crystal	symmetry	system	method	remark	result
Pd	P6_3/mmc	Cu at infinite dilution	ML-r²SCAN	-	solution enthalpy referenced to the pure solute element -0.16 eV
Na5SnAs3	P2_1/c	As(i) center	ML-r²SCAN with HSE06 band edges	further charges may be stable	(+1/0) thermodynamic transition level above the valence band edge 0.44 eV
bilayer BiCI	-	-	ML-r²SCAN+rVV10	this method failed a lab check	work of adhesion (Wad) 0.263 J m-2
In7S10	R32	-	ML-HSE06	-	optical dielectric constant 5.12